Compound	Symmetry	Method	Result
Pd-Ta-Ga compound Pd3Ta3Ga2	Pmmm	ML-r²SCAN	plasma frequency 4.42 eV
GaWGeSi	R3m	ML-r²SCAN	plasma frequency 4.42 eV
chromium neodymium germanide Cr4Nd3Ge4	Immm	ML-r²SCAN	plasma frequency 1.87 eV
Ca-Cu-Ga compound CaCu3Ga	Immm	ML-r²SCAN	plasma frequency 5.41 eV
PtAgAu6	C2/m	ML-r²SCAN	plasma frequency 6.83 eV
Mg4Sr2TeGe3	P-4m2	ML-r²SCAN	plasma frequency 4.06 eV
YLi5In4	P4/mmm	ML-r²SCAN	plasma frequency 5.77 eV
Mg-Nb-Zn-In compound Mg28Nb3Zn2In9	Pmmm	ML-r²SCAN	plasma frequency 2.87 eV
Cr-Pt-Ag compound Cr2Pt9Ag	P4/mmm	ML-r²SCAN	plasma frequency 4.26 eV
Y-Ni-Ag compound Y3Ni2Ag	P4/mmm	ML-r²SCAN	plasma frequency 5.21 eV
La-Co-Pd-Ti compound La2CoPdTi	P4/mmm	ML-r²SCAN	plasma frequency 3.33 eV
strontium zinc aluminum silicide SrZn2AlSi	Imm2	ML-r²SCAN	plasma frequency 4.37 eV
La2PdGe3In4	P-4m2	ML-r²SCAN	plasma frequency 3.49 eV
Pt6Sc2Eu2Ca4Li	P-42m	ML-r²SCAN	plasma frequency 2.00 eV
manganese aluminum silicide Mn2Al3Si	Fd-3m	ML-r²SCAN	plasma energy in r2SCAN 1.61 eV
titanium silver tin arsenide Ti16Ag3SnAs2	Pm-3m	ML-r²SCAN	plasma frequency 2.00 eV